crystal; space group; system; method; remark; result
rhombohedral NdY(BO3)2; R-3; -; ML-r2SCAN; -; ion-clamped dielectric constant 3.30
orthorhombic BaMnTaN3; Pna21; antisite Mn on the Ba sublattice (Mn_Ba), in the growth that favours it most; ML-r2SCAN with HSE06 band edges; further charges may be stable; ΔHf (EF = E_VBM + Eg/2) 1.58 eV
GaS monolayer in contact with ZrSiSe; -; -; ML-r2SCAN+rVV10; -; work of separation without relaxation 0.25 J m⁻²
MgTi2In3Ir3Rh3; I4/mmm; -; ML-r2SCAN; -; formation energy from the elements -0.68 eV per atom
trigonal Al5Si4C4N5; P3m1; -; ML-r2SCAN+rVV10; -; hole effective mass mh* 1.17 m_e
SrNaSeF; P3m1; (11-20) surface, from the bulk band edges; ML-HSE06; -; IP 4.90 eV
amorphous Ti74La26 oxide; -; -; ML-r2SCAN+rVV10; a learned potential made the glass; density (d) 4.70 g/cm^3
tetragonal MgTa4As2(201); P42/mnm; -; ML-r2SCAN; -; surface energy per unit area 1.57 J m⁻²
Ag2MoSi2; P4/mbm; (221) surface; ML-r2SCAN; -; surface energy per unit area 1.07 J m⁻²
In0.5625Al0.1875Ga0.25P/In0.1875Al0.8125As on GaAs(110); -; -; ML-HSE06 + spin-orbit coupling; this method failed a lab check; conduction band offset of the second layer with respect to the first layer -0.14 eV
InSe monolayer in contact with RuAl(110); -; -; ML-r2SCAN+rVV10 with HSE06 band edges; this method failed a lab check; n-type Schottky barrier 0.84 eV
monoclinic Ti4Rh3Pd2; C2/m; -; ML-r2SCAN; -; electrical resistivity at 300 K 77 μΩ cm
orthorhombic MoMg2; Cccm; -; ML-r2SCAN; -; bulk modulus 74 GPa
orthorhombic CdSnTi4O10; Amm2; at 300 K; ML-r2SCAN+U; -; isotopically pure κph 3.3 W/mK
NaSi2P3; Cmc21; (110) surface, from the bulk band edges; ML-HSE06; -; IP 5.06 eV
Gd3AlO6; P-1; (-111) surface; ML-r2SCAN; -; IP 5.71 eV
non-crystalline Ge13As6Te81; -; -; ML-r2SCAN+rVV10; a learned potential made the glass; Young's modulus of elasticity 19.2 GPa
tetragonal SrAg4Au8(112); I4/mmm; -; ML-r2SCAN; -; electron work function 4.33 eV
amorphous Mg81N19 at 2.433 g/cm³; -; -; ML-r2SCAN+rVV10; a learned potential made the glass; Young's modulus of elasticity 73 GPa
Hg0.1875Zn0.8125S0.9375Se0.0625/Al0.5625Ga0.4375As0.5625P0.4375 heterojunction (substrate: ZnSe(001)); -; -; ML-HSE06 + spin-orbit coupling; this method failed a lab check; valence band offset of the first layer with respect to the second layer -0.76 eV
triclinic C4H8Li2O8(1-11); P-1; -; ML-r2SCAN+rVV10; -; surface energy per unit area 0.36 J m⁻²
spinel mercury thiochromite; -; S self-interstitial (S_i), in the growth that favours it most; ML-r2SCAN with HSE06 band edges; further charges may be stable; ΔHf (EF = E_VBM + Eg/2) 2.13 eV
amorphous N27La60C13 at 3.020 g/cm³; -; -; ML-r2SCAN+rVV10; a learned potential made the glass; Young's modulus of elasticity 94 GPa
CuPd(110)–rock salt-type SrO(110) interface; -; -; ML-r2SCAN+rVV10 with HSE06 band edges; -; n-type Schottky barrier 2.20 eV
tetragonal Ca2Pb2Se3S; I41; -; ML-r2SCAN; -; shear elastic modulus 30.0 GPa
tetragonal Zn4SnN2S3(100); I-4m2; -; ML-r2SCAN; -; surface energy per unit area 0.88 J m⁻²
non-crystalline Ga51La15Te34; -; -; ML-r2SCAN+rVV10; a learned potential made the glass; density (d) 5.74 g/cm^3
triclinic LaMnGeO5; P-1; -; ML-HSE06; -; estimated band gap Eg 2.94 eV
tetragonal Mg2Zn4CdGeS8; I-42m; -; ML-r2SCAN; -; directionally averaged lattice thermal conductivity κl at 300 K for a monoisotopic composition (Peierls–Boltzmann equation, r2SCAN) 5.4 W/mK
non-crystalline Ta22Te32Se46; -; -; ML-r2SCAN with HSE06's shift; "a learned potential made the glass; this method failed a lab check"; estimated Eg (Tauc) 1.23 eV
monoclinic BaAcGaZrO6; C2/m; -; ML-LDA; -; static εr 32.8
orthorhombic Ba2PN3; Cmce; -; ML-r2SCAN; -; electron effective mass 0.75 m_e